Neural-network predictions for possibly hypothetical materials (not first-principles results)

[ML-r²SCAN+rVV10] amorphous SiZrOxNy (Si:Zr = 53:47, O:N = 80:20) (remark: a learned potential made the glass): mean coordination of the cations = 5.0
[ML-r²SCAN+rVV10] amorphous P0.87Sr0.13O2.305 (remark: a learned potential made the glass): mean coordination of the cations = 4.5
[ML-r²SCAN+rVV10] amorphous Hf0.62Ba0.2Si0.09Al0.09O1.755 (remark: a learned potential made the glass): mean coordination of the cations = 6.1
[ML-r²SCAN+rVV10] amorphous Ge0.75Ga0.17Zn0.08O1.835 (remark: a learned potential made the glass): mean coordination of the cations = 4.2